| formula | space group | functional | result |
|---|---|---|---|
| V4AlBiC2 | P-6m2 | ML-r²SCAN | shear modulus 91 GPa |
| orthorhombic O4 Pt1 Y2 | Immm | ML-r2SCAN+rVV10 | predicted band gap 0.60 eV |